Values estimated by a neural network for possibly hypothetical materials (not first-principles results)

Calculations on Be3Si2B12S25 [P4] with ML-GW (G0W0 from r2SCAN) yield a predicted band gap of 3.64 eV.
Calculations on rhombohedral zinc cyanamide [R-3m] with ML-GW (G0W0 from r2SCAN) yield a predicted band gap of 4.31 eV.
Calculations on Sr2YGaSe5 [Cmc21] with ML-hybrid DFT (HSE06) yield a predicted band gap of 2.04 eV.
With ML-hybrid DFT (HSE06), we obtain for Ca2SnTe4 [C2/m] a predicted band gap of 0.21 eV.
With ML-hybrid DFT (HSE06), we obtain for monoclinic In<sub>3</sub>PdMg [P2<sub>1</sub>/c] a predicted band gap of 0.00 eV.
With ML-hybrid DFT (HSE06), we obtain for tetragonal SnVAlO<sub>6</sub> [P4<sub>2</sub>nm] a predicted band gap of 2.20 eV.
Calculations on orthorhombic InCdCsTe<sub>3</sub> [Cmcm] with ML-hybrid DFT (HSE06) yield a predicted band gap of 1.13 eV.
Calculations on Rb2Ni2Al12O21 [C2/c] with ML-hybrid DFT (HSE06) yield a predicted band gap of 4.94 eV.
With ML-hybrid DFT (HSE06), we obtain for Ta2FeNiSn2 [I-42d] a predicted band gap of 1.01 eV.
Calculations on Ca2TaN3 [Fmm2] with ML-hybrid DFT (HSE06) yield a predicted band gap of 2.31 eV.
Calculations on monoclinic Zr<sub>2</sub>FeBiO<sub>7</sub> [C2/m] with ML-hybrid DFT (HSE06) yield a predicted band gap of 3.44 eV.
Calculations on Ba3SnCl8 [I4/mmm] with ML-hybrid DFT (HSE06) yield a predicted band gap of 4.78 eV.
With ML-hybrid DFT (HSE06), we obtain for Rb2HgPbCl6 [P1] a predicted band gap of 3.07 eV.
With ML-hybrid DFT (HSE06), we obtain for orthorhombic Pr<sub>2</sub>ZrN<sub>3</sub>Br [Cmmm] (remark: 4f levels left out) a predicted band gap of 1.57 eV.
With ML-hybrid DFT (HSE06), we obtain for rhombohedral BiMg<sub>2</sub>Li<sub>3</sub>O<sub>6</sub> [R-3m] a predicted band gap of 3.59 eV.
Calculations on orthorhombic Hg<sub>2</sub>MgO<sub>3</sub> [Cmc2<sub>1</sub>] with ML-hybrid DFT (HSE06) yield a predicted band gap of 0.82 eV.
Calculations on tetragonal TlNa<sub>4</sub>Cl<sub>5</sub> [I4/m] with ML-hybrid DFT (HSE06) yield a predicted band gap of 4.37 eV.
Calculations on tetragonal ordered MgBeTe<sub>0.25</sub>S<sub>1.75</sub> [P-4m2] with ML-hybrid DFT (HSE06) yield a predicted band gap of 3.14 eV.
With ML-hybrid DFT (HSE06), we obtain for orthorhombic Be<sub>8</sub>BaAs<sub>2</sub>P<sub>4</sub> [Immm] a predicted band gap of 0.80 eV.
With ML-HSEsol, we obtain for tetragonal thallium monoselenide [I4/mcm] a predicted band gap of 0.46 eV.
With ML-hybrid DFT (HSE06), we obtain for orthorhombic Ta<sub>2</sub>TiCoO<sub>8</sub> [Immm] a predicted band gap of 3.11 eV.
With ML-hybrid DFT (HSE06), we obtain for LiHgNpO5 [C2/c] a predicted band gap of 2.69 eV.
Calculations on UO2(HSO4)2 [P21/c] with an ML model of an optimally tuned hybrid with spin-orbit coupling yield a predicted band gap of 6.45 eV.
With ML-hybrid DFT (HSE06), we obtain for PbCl2-type ytterbium dihydride a predicted band gap of 1.49 eV.